ML estimates for possibly hypothetical materials

Task: estimate the ML-HSE06+SOC result for an In0.5625Al0.0625Ga0.375As/InAs0.5P0.5 heterostructure (substrate: AlAs0.375Sb0.625(001)) (remark: this method failed a lab check).
Answer: hole barrier from the first layer into the second 0.2 eV